We used a machine-learned model to estimate what the named method would give for every value below; these are not calculations or measurements. Some random noise has been added.

Method: ML-HSE06; property: defect-pair binding energy; structure: the 1NN complex of the Sc-on-Si substitution with one Ta atom in an interstitial position in SiGe, ordered as zinc blende (the real alloy is random) (remark: all defects neutral); value: 2.0 eV.
The ML-HSE06 value of the pair binding energy (neutral charge states, negative if unbound) for silicon containing a single Pt interstitial and an interstitial Na atom as nearest neighbours is 1.6 eV.
The defect-defect binding energy obtained with ML-HSE06 for the nearest-neighbour configuration of Be substituting for Ge and Zn at a site normally held by Ge in SiGe, ordered as zinc blende (the real alloy is random) (remark: all defects neutral) is 0.5 eV.
This section concerns a single O interstitial bound to a complex of one vacancy and two Se on adjoining lattice sites in Si, whose capture energy (drop in energy on adding one neutral interstitial to the neutral cluster) in ML-HSE06 is 2.5 eV.
Based on ML-HSE06, the neutral-pair binding energy for the nearest-neighbour pair of an extra H atom between lattice sites and the In_Ge substitutional defect in germanium is estimated at about 1.55 eV.
The binding energy obtained with ML-HSE06 for the nearest-neighbour pair of one Pt atom in an interstitial position and B substituting for Ge in Ge (remark: all defects neutral) is 0.69 eV.
For one Ca atom in place of a host Si atom with a vacancy on the Si sublattice as its nearest neighbour in SiGe, ordered as zinc blende (the real alloy is random) (remark: all defects neutral), the binding energy at the ML-HSE06 level of theory is about 2.72 eV.
The ML-HSE06 prediction for the incremental interstitial binding energy of Sc at an interstitial site held at a complex of one vacancy and one C on adjoining lattice sites in silicon (remark: all defects neutral) is 4.7 eV.
For the 1NN complex of one Ag atom in an interstitial position with Sc substituting for Si in Si (remark: all defects neutral), we find the ML-HSE06 pair binding energy to be 3.1 eV.
When the first-neighbour pair formed by Ti occupying one Si site and interstitial Sc in Si is treated with ML-HSE06, the binding energy (drop in energy from two distant neutral defects to one neutral pair) is about 1.4 eV.
Based on ML-HSE06, the neutral-state binding energy for Cl at a site normally held by Ge directly beside one Ti atom in an interstitial position in Ge (Fd-3m) is estimated at 1.92 eV.
Based on ML-HSE06, the pair binding energy for one Cl atom in an interstitial position adjacent to a single H interstitial in Ge (Fd-3m) (remark: all defects neutral) is estimated at about 1.3 eV.
Modelling the N_Si substitutional defect next to a substitutional In atom in silicon (remark: all defects neutral) with ML-HSE06, one finds that the pair binding energy is 2.53 eV.
The short answer is that the ML-HSE06 trap binding energy (last interstitial only, all species neutral, positive if trapped) for the N interstitial trapped by the vacancy-dopant cluster Be2V in Ge (Fd-3m) is 4.28 eV.
The short answer is that the ML-HSE06 pair binding strength (energy by which the neutral pair lies below its separate neutral constituents) for the first-neighbour pair formed by As on the Ge sublattice and S substituting for Ge in germanium is 1.2 eV.
Based on ML-HSE06, the binding energy (cost of moving the two defects far apart, all species neutral) for a pair of adjacent defects in germanium comprising substitutional Cd and substitutional Br on the Ge site is estimated at about 2.42 eV.
